Machine-learning estimates, not calculations

β-Ga2O3, C_O-F_i pair by estimated HSE06 (remark: shallow levels aren't counted) -> position of the +3/+1 level above the VBM 2.48 eV
monoclinic HfO2, first-neighbour pair formed by In substituting for Hf and one P atom in place of a host Hf atom by ML-predicted HSE06 -> binding energy (positive if they attract) (In_Hf(+1) + P_Hf(+1) → In_Hf–P_Hf(+2)) 0.49 eV
SiC, Ti_C with a neighbouring V_C, q = +2, 3C by ML-predicted r2SCAN -> long-range migration barrier 6.01 eV
B4 ZnO, complex formed by In incorporated on the Zn sublattice and vanadium at an interstitial site by surrogate HSE -> binding energy (positive if they attract) (between neutral defects) -0.35 eV
diamond-cubic Ge (Fd-3m), Si_Ge-Sn_Ge complex by ML-predicted HSE06 -> binding energy at E_F = the conduction band's bottom 0.01 eV
bixbyite In2O3, interstitial K next to interstitial O by surrogate HSE06 (remark: shallow levels aren't counted) -> +2/+1 thermodynamic level (from VBM) 0.56 eV
rutile SnO2, Se occupying one O site immediately neighbouring interstitial H by ML-HSE06 (remark: shallow levels aren't counted) -> transition level above valence band (+3/+1) 0.67 eV
β-Si3N4 (P63/m), interstitial Li with the O-on-N substitution as its nearest neighbour by ML-predicted HSE06 -> binding energy (positive if they attract) (O_N(+1) + Li_i(+1) → O_N–Li_i(+2)) -0.89 eV
θ-Al2O3, As on O's site next to interstitial H by estimated HSE06 -> binding energy with the Fermi level at mid-gap 1.75 eV
rutile GeO2, 1NN complex of Sr substituting for Ge with H at an interstitial site by estimated HSE06 -> complex binding energy with E_F at the conduction band's bottom 1.34 eV
Hf0.5Zr0.5O2 in hafnia's polar orthorhombic form, with Hf and Zr in alternate (001) planes, Ga on Hf's site next to In on Zr's site by surrogate HSE06 -> fixed-charge binding energy for Ga_Hf(-1) + In_Zr(-1) → Ga_Hf–In_Zr(-2) -0.01 eV
cuprite Cu2O, Lu interstitial with charge +3 by estimated r2SCAN -> hopping barrier for long-range diffusion 0.74 eV
hexagonal La2O3 (P-3m1), nearest-neighbor pair of lithium in place of one lanthanum atom and a gallium atom occupying a lanthanum site by ML-HSE06 -> binding energy (positive if they attract) (Ga_La(0) + Li_La(+1) → Ga_La–Li_La(+1)) 0.58 eV
ZrSiO4 (I41/amd), first-neighbour pair formed by a single Ti atom replacing Si and the P-on-Si substitution by surrogate HSE06 -> binding energy (positive if they attract) (P_Si(0) + Ti_Si(-1) → P_Si–Ti_Si(-1)) 0.54 eV
bulk hexagonal BN, Sr on the B sublattice directly beside substitutional Si on the B site by surrogate HSE06 -> fixed-charge binding energy (q = -1) 0.93 eV
m-ZrO2, Cd on Zr's site next to a vacancy of Zr by ML-estimated HSE06 -> stabilization energy of the pair in Cd_Zr(-2) + v_Zr(-2) → Cd_Zr–v_Zr(-4) -0.08 eV
wurtzite GaN (P63mc), nearest-neighbor pair of substitutional boron on the gallium sublattice and a B_Ga substitution by ML-estimated HSE06 (remark: shallow levels aren't counted) -> +1/0 ionization level above the VBM 0.6 eV
zinc-blende BAs, interstitial Pd atoms carrying total charge +2 by ML-r2SCAN -> migration barrier 1.66 eV
wurtzite AlN (P63mc), Ni on the Al site paired with Zr at an Al site by ML-estimated HSE06 (remark: shallow levels aren't counted) -> transition level above valence band (+1/0) 0.88 eV
zinc-blende SiGe, first-neighbour pair formed by the Si vacancy and the Se_Si substitutional defect, an ordered alloy by surrogate HSE06 (remark: shallow levels aren't counted) -> (-1/-2) level measured from the valence band maximum 0.93 eV
anatase TiO2 (I41/amd), beryllium in place of one titanium atom next to a Nb_Ti substitution by ML-estimated HSE06 (remark: shallow levels aren't counted) -> transition level for +1/-1 relative to the VBM 1.13 eV
In0.5Ga0.5As, with In and Ga in alternate (001) planes (the real alloy is mostly random), Li(i) in the +1 charge state by estimated HSE06 -> long-range migration barrier 0.47 eV
C (Fd-3m), interstitial K atom immediately neighbouring Be substituting for C by ML-estimated HSE06 -> fixed-charge binding energy (q = -1) 3.01 eV
zinc-blende GaAs (F-43m), chlorine at an arsenic site next to gallium on the arsenic site by ML-HSE06 -> E_B (neutral) 2.09 eV
SnO (P4/nmm), C_O bound to a nearest-neighbour O vacancy with charge 0, tetragonal by ML-r2SCAN -> migration barrier 1.52 eV
zinc-blende GaSb, V_Sb-N_i complex by ML-predicted HSE06 -> energy released by the reaction v_Sb(-1) + N_i(-1) → v_Sb–N_i(-2) 1.36 eV
bixbyite Sc2O3, nearest-neighbour configuration of F at a site normally held by O and C substituting for O by ML-HSE06 -> E_B (neutral) 2.46 eV
2H-WS2 (P63/mmc), W on S's site next to interstitial vanadium (V, which isn't a vacancy) by estimated DFT-HSE06 -> binding energy E$_b$ (positive means attraction) for $\mathrm{W_{S}}$ (q = 0) + $\mathrm{vanadium_{i}}$ (q = +2) ⇌ ($\mathrm{W_{S}}$-$\mathrm{vanadium_{i}}$) (q = +2) 0.32 eV
InGaZnO$_{4}$ (indium gallium zinc oxide) (P2/m, #10), interstitial vanadium paired with interstitial chromium, ordered arrangement of the alloy atoms by surrogate HSE (remark: shallow levels aren't counted) -> (5+/3+) level's depth below the conduction band minimum 1.74 eV
α-quartz SiO2, Fe interstitial beside a Ga_Si substitution by ML-estimated HSE06 -> binding energy associated with Ga_Si(-1) + Fe_i(+2) → Ga_Si–Fe_i(+1) 3.07 eV
ZrN (Fm-3m), substitutional Fe on the N sublattice diffusing with a N vacancy, rock-salt by ML-r2SCAN -> long-range migration barrier 3.78 eV
bcc W, Lu_W bound to a nearest-neighbour W vacancy by ML-r2SCAN -> migration barrier 2.08 eV